Estimated by a model fitted to DFT

Hf_Si + V_Si complex in the -1 charge state in SiC (3C) was studied in ML-estimated r2SCAN, where its energy barrier for diffusion (excluding formation) equals 4.12 eV.